PbTiO3/NaTa0.75Nb0.25O3, (001) orientation, at the in-plane lattice constant of SrTiO3 by an ML model of a dielectric-dependent hybrid with spin–orbit coupling (remark: this method failed a lab check) → valence-band edge of PbTiO3 above that of NaTa0.75Nb0.25O3 1.41 eV
BaZr0.75Ti0.25O3/PbTiO3, (001) orientation, at the in-plane lattice constant of BaZr0.75Ti0.25O3 by an ML model of a dielectric-dependent hybrid with spin–orbit coupling (remark: this method failed a lab check) → valence-band edge of BaZr0.75Ti0.25O3 above that of PbTiO3 -1.14 eV
LaScO3/Ba0.5Sr0.5Sn0.75Ge0.25O3, (001) orientation, at the in-plane lattice constant of GdScO3 by an ML model of a dielectric-dependent hybrid with spin–orbit coupling (remark: this method failed a lab check) → valence-band edge of LaScO3 above that of Ba0.5Sr0.5Sn0.75Ge0.25O3 0.57 eV
β-Al0.25Ga1.75O3/β-Al0.25In0.5Ga1.25O3, (001) orientation, at the in-plane lattice constant of β-Ga2O3 by an ML model of a dielectric-dependent hybrid with spin–orbit coupling (remark: this method failed a lab check) → valence-band edge of β-Al0.25Ga1.75O3 above that of β-Al0.25In0.5Ga1.25O3 -0.18 eV
KNbO3/BaSn0.25Ti0.75O3, (001) orientation, at the in-plane lattice constant of LaScO3 by an ML model of a dielectric-dependent hybrid with spin–orbit coupling (remark: this method failed a lab check) → valence-band edge of KNbO3 above that of BaSn0.25Ti0.75O3 0.22 eV
LaScO3/LaAlO3, (001) orientation, at the in-plane lattice constant of NaNbO3 by an ML model of a dielectric-dependent hybrid with spin–orbit coupling (remark: this method failed a lab check) → valence-band edge of LaScO3 above that of LaAlO3 0.08 eV
β-Al0.25In0.5Ga1.25O3/β-Y0.25Al1.75O3 on β-Al0.25Ga1.75O3(001) by an ML model of a dielectric-dependent hybrid with spin–orbit coupling (remark: this method failed a lab check) → valence-band edge of β-Al0.25In0.5Ga1.25O3 above that of β-Y0.25Al1.75O3 0.56 eV
PbHf0.75Ti0.25O3/NaTaO3 on LaAl0.5In0.5O3(001) by an ML model of a dielectric-dependent hybrid with spin–orbit coupling (remark: this method failed a lab check) → valence-band edge of PbHf0.75Ti0.25O3 above that of NaTaO3 1.09 eV
β-Al1.25Ga0.75O3/β-Al1.5Ga0.5O3, (001) orientation, at the in-plane lattice constant of β-AlIn0.25Ga0.75O3 by an ML model of a dielectric-dependent hybrid with spin–orbit coupling (remark: this method failed a lab check) → valence-band edge of β-Al1.25Ga0.75O3 above that of β-Al1.5Ga0.5O3 0.09 eV
CaTiO3/PbTi0.75Ge0.25O3, (001) orientation, at the in-plane lattice constant of SrTiO3 by an ML model of a dielectric-dependent hybrid with spin–orbit coupling (remark: this method failed a lab check) → valence-band edge of CaTiO3 above that of PbTi0.75Ge0.25O3 -1.18 eV
La0.5Y0.5Ga0.25Sc0.75O3/La0.5Y0.5ScO3 on SrZrO3(001) by an ML model of a dielectric-dependent hybrid with spin–orbit coupling (remark: this method failed a lab check) → valence-band edge of La0.5Y0.5Ga0.25Sc0.75O3 above that of La0.5Y0.5ScO3 0.01 eV
β-In0.25Ga1.75O3/β-AlIn0.25Ga0.75O3, (001) orientation, at the in-plane lattice constant of β-AlInO3 by an ML model of a dielectric-dependent hybrid with spin–orbit coupling (remark: this method failed a lab check) → valence-band edge of β-In0.25Ga1.75O3 above that of β-AlIn0.25Ga0.75O3 0.13 eV
CaSn0.5Ti0.5O3/NaSbO3, (001) orientation, at the in-plane lattice constant of CaTiO3 by an ML model of a dielectric-dependent hybrid with spin–orbit coupling (remark: this method failed a lab check) → valence-band edge of CaSn0.5Ti0.5O3 above that of NaSbO3 0.63 eV
β-Al0.25Ga1.75O3/β-Al1.25In0.25Ga0.5O3, (010) orientation, at the in-plane lattice constant of β-In0.25Ga1.75O3 by an ML model of a dielectric-dependent hybrid with spin–orbit coupling (remark: this method failed a lab check) → valence-band edge of β-Al0.25Ga1.75O3 above that of β-Al1.25In0.25Ga0.5O3 0.19 eV
CaZr0.5Ge0.5O3/PbZr0.25Ge0.75O3, (001) orientation, at the in-plane lattice constant of Sr0.5Ca0.5TiO3 by an ML model of a dielectric-dependent hybrid with spin–orbit coupling (remark: this method failed a lab check) → valence-band edge of CaZr0.5Ge0.5O3 above that of PbZr0.25Ge0.75O3 -1.44 eV
NaTa0.25Sb0.75O3/KTaO3, (001) orientation, at the in-plane lattice constant of LSAT by an ML model of a dielectric-dependent hybrid with spin–orbit coupling (remark: this method failed a lab check) → valence-band edge of NaTa0.25Sb0.75O3 above that of KTaO3 -0.52 eV